Estimates for ideal, clean interfaces

- SrTl(110) covered by gold(111): ML-estimated r2SCAN+rVV10 W_sep 2.05 J/m2